Machine-learning estimates, not calculations

{"compound": "CoPt(001) on a Mo(110) substrate", "method": "ML-estimated r2SCAN+rVV10", "separation work [J/m^2]": 5.64}
{"compound": "TaSi2(10-10) on a NbSi2(10-10) substrate", "method": "ML-estimated r2SCAN+rVV10", "separation work [J/m^2]": 4.64}
{"compound": "Ag(111) on a NiSi2(111) substrate", "method": "ML-estimated r2SCAN+rVV10", "separation work [J/m^2]": 1.99}
{"compound": "TaAs2(10-1) on a TiSb2(101) substrate", "method": "ML-estimated r2SCAN+rVV10", "separation work [J/m^2]": 1.62}